Estimates, from a fitted model

Columns: ML-estimated room-temperature thermal conductivity [W/(m K)]; ML-estimated atomic volume Ω [Å³]
Ge$_2$Mn$_3$Se$_6$ = 2.73, 23
K2Li3LaI3Cl5 = 0.58, 29
Ba$_{0.75}$K$_{0.25}$Fe$_2$Sn$_2$ = 1.55, 24
RbEuPbAuS4 = 0.83, 26
BaGa$_2$HfSe$_6$ (#146) = 0.59, 27
DyZn$_2$In$_7$S$_{14}$ = 1.73, 22
Ni2C = 26.5, 9.2
Cl$_3$CuH$_4$N = 1.14, 13.6
Co$_3$Nd$_3$O$_{15}$W$_2$ = 2.39, 11.8
B$_3$GdO$_{10}$Sr$_4$ = 1.53, 13.6
Cr$_2$GdLiO$_8$ = 3.35, 13.2
Mg$_2$Ge$_{0.3}$Si$_{0.7}$ (#225) = 3.91, 21
Nb$_4$Te$_4$Zr = 2.74, 24
Ca2CeGe3O10 = 2.83, 13.4
HfO$_6$PtSr$_2$ = 3.95, 12.9
Ce$_{0.8}$In$_{0.2}$S = 1.90, 25
AgBS$_2$ = 1.51, 16.6
LiSiSn = 18.7, 20
TbCoAl5 = 44.4, 17.3
HfO$_5$OsSr = 3.15, 13.1
BaCuSb = 2.58, 29
CrAgS$_{0.75}$Se$_{1.25}$ = 0.442, 19.7
NdOSbSe$_2$ = 1.47, 23
Li$_2$Se$_6$TeZr = 1.01, 24
Ba$_4$Cl$_2$MoN$_4$ = 1.50, 24
Ni$_{0.1}$C$_{0.9}$ = 52, 8.7
Ba$_2$MgMoSe$_6$ = 0.64, 27
NiSnTa (#216) = 11.3, 17.4
MnRuBr5 = 1.16, 28
Sr0.85Eu1.15GeSe4 = 1.02, 28
Eu$_2$S$_3$ = 1.92, 22
ordered Cd$_{0.5}$Zn$_{0.5}$SiP$_2$ = 11.6, 20